Estimates for ideal, clean interfaces

formula	theory	remark	result
orthorhombic CoB(210) grown on cubic TbHg(100)	surrogate r²SCAN+rVV10	-	work of separation (WoS) 3.38 J m-2
hexagonal WC(11-20) grown on monoclinic Pt3Si(10-1)	surrogate r²SCAN+rVV10	-	work of separation (WoS) 3.82 J m-2
orthorhombic Pd3S(001) grown on cubic TiC(100)	surrogate r²SCAN+rVV10	-	work of separation (WoS) 2.19 J m-2
Ce(001)–ZnWO4(010) (wolframite type) interface	surrogate r²SCAN+rVV10	this method failed a lab check: a work of adhesion's change between two substrates	interfacial cleavage energy 2.37 J m-2
cubic V3Si(100) grown on hexagonal ZrTe(11-20)	surrogate r²SCAN+rVV10	-	work of separation (WoS) 2.38 J m-2
cubic Bi2Sn2O7(110) grown on cubic La2Hf2O7(110)	surrogate r²SCAN+rVV10	-	work of separation (WoS) 2.56 J m-2
P6/mmm YCu5(0001) on P4/mmm NbRu(110)	surrogate r²SCAN+rVV10	-	work of separation (WoS) 3.78 J m-2
P63/mmc Ti3AlC2(0001) on Fm-3m YH2(110)	surrogate r²SCAN+rVV10	-	work of separation (WoS) 1.86 J m-2